Surrogate-model predictions

According to ML-estimated HSE06, the nearest-neighbour pair of a single Li atom replacing Hf and one Ta atom in place of a host Hf atom in baddeleyite-type HfO2 (remark: shallow levels aren't counted) has a +1/0 level below the conduction band minimum of 4.76 eV.